Estimates from a network trained on simulations (not simulated directly).

| crystal | space group | functional | remark | result |
|---|---|---|---|---|
| BL ZrTe₂ | - | ML-r²SCAN+rVV10 | this method failed a lab check | separation energy per unit area 0.323 J m-2 |
| CoSnTa₂O₈ | Cmmm | ML-r²SCAN+U, with HSE06's ε∞ | - | static dielectric constant ε0 31.5 |